Properties predicted by machine learning (not first-principles results):

ML-DFT (r2SCAN) predicts that a single Sn ↔ Sr site swap in SrSnS3 (Pnma, #62) (charge: 0) has a close anti-site pair energy of 2.0 eV.
ML-RPBE predicts that the (111) face of VMnFe14 (Cmmm, #65) has an adsorption energy of atomic oxygen at the GGA-RPBE level of -1.2 eV.
ML-r2SCAN+rVV10 predicts that amorphous Ge35Si16Se49 (remark: a learned potential made the glass) has a mass density of 4.2 g/cm^3.
ML-r2SCAN+rVV10 gives amorphous (Ti0.79Sn0.12Hf0.09)O2 (remark: a learned potential made the glass) a Young's modulus E of 127 GPa.
ML-DFT (r2SCAN) predicts that CdZn2Te3 (Cc, #9) has a r2SCAN-calculated ε_inf of 7.7.
ML-DFT (r2SCAN) gives the (102) face of YFeC (Pmmm, #47) a work function φ of 3.2 eV.
ML-r2SCAN+rVV10 predicts that Fm-3m LiBr(100) on R-3c LaAlO3(01-12) (remark: this method failed a lab check) has a work of separation of 1.0 J/m^2.
ML-DFT (r2SCAN) gives RhZr on amorphous Al2O3 (remark: a learned potential made the glass) an unrelaxed W_ad of 2.9 J/m^2.
ML-r2SCANh predicts that Ba2Cu2ZrS5 (C2/m, #12) has a predicted band gap of 0.9 eV.
ML-DFT (r2SCAN) gives the (210) surface of LuPtGe (Pnma) a γ_surf of 1.4 J/m^2.
ML-DFT (r2SCAN) gives crystalline Tc3Ta on a-HfSiO4 (remark: a learned potential made the glass; this method failed a lab check) an effective workfunction Φ_eff of 4.4 eV.
ML-r2SCAN+rVV10 predicts that amorphous As24Ge25S51 (remark: a learned potential made the glass) has a Young's modulus E of 22 GPa.